According to ML-r2SCAN, LaZr2In [Fm-3m] has a real part of the dielectric function at 633 nm of -6.1.
According to ML-r2SCAN, Rb2Cr3As3 [P-6m2, #187] has a real part of the dielectric function at 633 nm of 8.3.
According to ML-r2SCAN, PdInGa5 [P4/mmm, #123] has a real part of the dielectric function at 633 nm of -37.6.
At the ML-r2SCAN level, V2Ni [I4/mcm, #140] shows a real part of the dielectric function at 633 nm of -1.7.